Estimated by a model fitted to DFT

## rhombohedral Sb(011̄5) on top of tetragonal SrAu₂O₄(110)
surrogate r²SCAN+rVV10 results
remark: this method failed a lab check: work of separation
work of separation: 1.9 J/m²

## Fm-3m TiC(100) on Pmmn Cu3Ge(001)
surrogate r²SCAN+rVV10 results
work of separation: 2.1 J/m²

## hexagonal YGa₂(101̄1) on top of rhombohedral Bi₂GeTe₄(0001)
surrogate r²SCAN+rVV10 results
remark: this method failed a lab check: work of separation
work of separation: 0.7 J/m²

## tetragonal BaWO₄(001) on top of monoclinic ZrSe₃(001)
surrogate r²SCAN+rVV10 results
work of separation: 0.3 J/m²

## Be(0001) deposited on PbO(001) (litharge type)
surrogate r²SCAN+rVV10 results
remark: this method failed a lab check: a work of adhesion's change between two substrates
work of separation: 0.4 J/m²

## K(110) deposited on Ga₂O₃(010) (β-gallia structure)
surrogate r²SCAN+rVV10 results
remark: this method failed a lab check: a work of adhesion's change between two substrates
work of separation: 1.5 J/m²

## Pnma LaAsTe(101) on P4/nbm BaAl2Te4(100)
surrogate r²SCAN+rVV10 results
work of separation: 0.3 J/m²

## cubic ScAl₃(111) on top of B32 LiGa(111)
surrogate r²SCAN+rVV10 results
work of separation: 1.1 J/m²

## Pm-3m BaNbO3(110) on R-3 Mo3Te4(01-12)
surrogate r²SCAN+rVV10 results
work of separation: 1 J/m²

## cubic RuAl(111) on top of hexagonal Zn(101̄0)
surrogate r²SCAN+rVV10 results
work of separation: 3.9 J/m²

## Pmn21 WTe2(001) on P3121 IrGe4(0001)
surrogate r²SCAN+rVV10 results
work of separation: 0.8 J/m²

## L12 Ni₃Si(111) on top of tetragonal Ta₅Si₃(110)
surrogate r²SCAN+rVV10 results
work of separation: 4.5 J/m²

## Pbcn Mo2C(010) on P6/mmm LaZn5(11-21)
surrogate r²SCAN+rVV10 results
work of separation: 3.4 J/m²

## hexagonal PtSb(101̄1) on top of face-centered cubic Pt(110)
surrogate r²SCAN+rVV10 results
work of separation: 3.3 J/m²

## defect chalcopyrite ZnAl₂Te₄(100) on top of 3R-CuCrO₂(11̄02)
surrogate r²SCAN+rVV10 results
work of separation: 0.5 J/m²

## I4/mmm Gd2BiO2(101) on R-3m TlBiTe2(0001)
surrogate r²SCAN+rVV10 results
remark: this method failed a lab check: work of separation
work of separation: 0.4 J/m²

## Ni(111) deposited on MoB₂(011̄2) (rhombohedral MoB₂ type)
surrogate r²SCAN+rVV10 results
remark: this method has passed no lab check, and failed one on pairs that react
work of separation: 3.9 J/m²

## P4/mmm CuAu(001) on Fm-3m BaO(100)
surrogate r²SCAN+rVV10 results
remark: this method failed a lab check: work of separation
work of separation: 1.3 J/m²

## Fm-3m SrS(100) on C2/m Zn2V2O7(110)
surrogate r²SCAN+rVV10 results
work of separation: 0.7 J/m²

## Cmmm Ta5B6(010) on Fm-3m PbTe(100)
surrogate r²SCAN+rVV10 results
remark: this method failed a lab check: work of separation
work of separation: 1.4 J/m²

## cubic HoTe(100) on top of hexagonal Ta₂AlC(0001)
surrogate r²SCAN+rVV10 results
work of separation: 2.3 J/m²

## CsCl-type YbPd(110) on top of β-Ta₂N(101̄0)
surrogate r²SCAN+rVV10 results
work of separation: 2.7 J/m²

## Fm-3m NbN(100) on I4/mmm Ca4Sb2O(001)
surrogate r²SCAN+rVV10 results
remark: this method failed a lab check: work of separation
work of separation: 0.9 J/m²

## R-3m Sb(01-15) on Im-3m Ta(110)
surrogate r²SCAN+rVV10 results
work of separation: 2.6 J/m²

## Au(111) deposited on WO₃(010) (monoclinic tungsten trioxide type)
surrogate r²SCAN+rVV10 results
remark: this method failed a lab check: a work of adhesion's change between two substrates
work of separation: 0.4 J/m²

## B2 NdCd(100) on top of bct In(110)
surrogate r²SCAN+rVV10 results
work of separation: 1.9 J/m²

## face-centered cubic Ag(111) on top of rhombohedral Zr₃O(101̄1)
surrogate r²SCAN+rVV10 results
work of separation: 2.4 J/m²

## P63/mmc NiSb(0001) on Pm-3m ZrIr3(110)
surrogate r²SCAN+rVV10 results
work of separation: 4 J/m²

## F-43m AlAs(110) on Immm LiC(101)
surrogate r²SCAN+rVV10 results
work of separation: 0.3 J/m²

## face-centered cubic Ag(111) on top of tetragonal Pt₃Ge(112)
surrogate r²SCAN+rVV10 results
work of separation: 2.5 J/m²

## hexagonal Ti₂AlC(0001) on top of tetragonal WSi₂(101)
surrogate r²SCAN+rVV10 results
work of separation: 4.4 J/m²

## tetragonal ZrS(001) on top of cubic CsAu(110)
surrogate r²SCAN+rVV10 results
remark: this method failed a lab check: work of separation
work of separation: 0.5 J/m²